Approximate values: calculated results with some random noise added.

Estimated hole barrier from MoTe2 into MoSTe for a MoSTe/MoTe2 heterobilayer (remark: this method failed a lab check: barrier for holes) (approximate r²SCAN+rVV10 with HSE06 band edges): about 0.2 eV.
Using approximate HSE06, we find that the (-/0) defect level below the bottom of the conduction band for W vacancy in 2H-WS2 (P63/mmc) is about 1.12 eV.
At the approximate HSE06 level, the E_mig within the (0 0 1) plane for K_i diffusion in bulk 2H-molybdenum disulphide (q=+1) (remark: r2SCAN's barrier changed by -0.35 eV from the smaller supercell to the larger, so it may not be converged in the cell's size) is about 0.93 eV.
With exchange and correlation described by approximate HSE06, the E_bind (energy cost of separating the pair) for neutral defects for the Ga-Sb pair (Ga_Si–Sb_Si) in silicon is about 1.85 eV.
Property: E_bind (energy cost of separating the pair) for neutral defects; system: the S-Ga pair (S_O–Ga_i) in monoclinic gallium(III) oxide; approximate HSE06 value: about 1.03 eV.
What does approximate r²SCAN+rVV10 with HSE06 band edges give for the Schottky barrier height for holes of the PtSi(101)/InGaP2(112) [zincblende (110)] contact (remark: this method failed a lab check: a barrier's change between two metals on one substrate)? 0.85 eV.
Here the E_rel (lowest found at r = 4.56 Å, q = -3, zero at the nearest pair) for Ca on Zr's site next to La on Zr's site in monoclinic ZrO2 (P21/c) is given by approximate r2SCAN as -0.23 eV.
The table lists the approximate HSE06 migration energy (E_m) for three-dimensional transport for migration of the Hf_Sc–V_Sc pair in bixbyite scandia (q=-2) as 3.26 eV.
If you need the interface segregation energy with respect to a bulk-like site in InP for In0.5Al0.5As on InP(001) with F incorporated interstitially at the interface (at a coverage of 1.43 × 10¹⁴ atoms cm⁻²), approximate r2SCAN gives about -0.59 eV.
